Estimates, from a fitted model

For each compound: ML-estimated band gap energy [eV]; ML-estimated volume per atom [Å^3]; ML-estimated Debye characteristic temperature [K]; ML-estimated room-temperature thermal conductivity [W m⁻¹ K⁻¹]
BiSe0.95Te0.05I: 1.20 32.5 128 0.65
Sr2Al2O5 [Ima2, no. 46]: 5.91 12.92 509 3.11
As3Bi(PbO4)3: 3.35 14.93 263 1.10
Li2Eu0.6Ba0.4GeS4: 2.51 21.2 292 1.33
SrCl0.5F1.5: 8.68 17.60 338 2.75
Sr2GdTa5V4O26: 2.76 14.31 360 2.19
Rb2Re0.1Mo0.9O4: 3.02 19.95 211 1.20
La3AlCuTe7: 1.19 31.2 196 0.75
Sn0.54In0.46Bi2Te4: 0.25 33.0 152 0.55
K2NaAlAs2: 1.45 27.2 245 1.10
Ba2GeSe2.03Te1.97: 1.49 33.5 162 0.75
Cu3Cd2In2.25Al0.75S8: 1.83 21.5 262 1.95
SbIO: 2.27 25.4 157 1.51
Tl2BiP2Se1.75S5.25: 1.71 25.9 163 0.53
KSmSiSe4 [P21, no. 4]: 2.60 28.3 187 0.92
CrB3P4: 0.91 12.52 655 26.0
V2Pb4Te6O21: 3.05 15.27 248 0.92
Ba0.01Be0.99S: 4.22 14.64 668 57
AsIrSe: 1.31 17.36 351 10.9
CrBr0.09Cl2.91: 2.10 22.0 256 1.89
KPrZr2O6: 4.98 14.00 529 2.84
BaAg2SiS4: 2.40 22.8 223 0.54
ordered Cd0.5Zn0.5Cl2: 5.52 25.6 182 1.28
Ba2CoAg2(SO)2 [I4/mmm]: 1.71 18.76 229 1.28